Machine-learning estimates, not calculations

Crystal, Case, Method, Migration barrier [eV]
orthorhombic NiSi, diffusion of silicon-site bromine via silicon vacancies, ML-r2SCAN meta-GGA, 1.65
monoclinic HfO2, "diffusion of hafnium-site iron via hafnium vacancies, net charge -5", estimated HSE06 hybrid DFT, 2.55